Machine-learning estimates, not calculations

Calculations on Sr migration by the interstitial mechanism in HfO2 (space group Pca21) (polar orthorhombic, charge +2) with ML-estimated r²SCAN yield a migration barrier of 2.14 eV.

With ML-HSE06, we obtain for S on Si's site next to interstitial F in 4H-SiC (space group P63mc) a binding energy (neutral pair from neutral constituents, isolated defects minus complex) of 3.39 eV.